Mg9TaV4Rh6 (P-6m2)
functional: ML-r2SCAN
Debye temperature θD: 370 K

Sr₂Pd₄Ti₃Bi (P4̄m2, No. 115)
functional: ML-r2SCAN
Debye temperature θD: 222 K

Mn₃Cu₄Ni₂S₉ (Pba2, No. 32)
functional: ML-r2SCAN
Debye temperature θD: 305 K

Y₅Ho₅Zn₁₂P₁₂Ru₃₈ (Cmcm, No. 63)
functional: ML-r2SCAN
Debye temperature θD: 406 K

Ca₃Pd₂Pt₇ (R3̄m, No. 166)
functional: ML-r2SCAN
Debye temperature θD: 280 K

Sc₅RuRh₄ (P4/mmm, No. 123)
functional: ML-r2SCAN
Debye temperature θD: 390 K

Zr₉Bi₂Ge (P4/mmm, No. 123)
functional: ML-r2SCAN
Debye temperature θD: 272 K

Sc3InN (Pm-3m)
functional: ML-r2SCAN
Debye temperature θD: 544 K

Hf₃Mg₂Ru₂O₁₀ (I4mm, No. 107)
functional: ML-r2SCAN
Debye temperature θD: 480 K

NiTcO₂ (C2/m, No. 12)
functional: ML-r2SCAN+U
Debye temperature θD: 475 K

gallium chloride (GaCl₃) (Fd3̄m, No. 227)
functional: ML-r2SCAN
Debye temperature θD: 240 K

Sc₈TlGa₄Ag₂Pd₇ (R3̄m, No. 166)
functional: ML-r2SCAN
Debye temperature θD: 281 K

Ag₂InAlO₄ (P3̄m1, No. 164)
functional: ML-r2SCAN
Debye temperature θD: 340 K

MgGa₂P₂ (P6₃/mmc, No. 194)
functional: ML-r2SCAN
Debye temperature θD: 433 K

La₂Pd₃AgSn₄ (P4̄m2, No. 115)
functional: ML-r2SCAN
Debye temperature θD: 216 K

Pd2V2Sb (P-3m1)
functional: ML-r2SCAN
Debye temperature θD: 249 K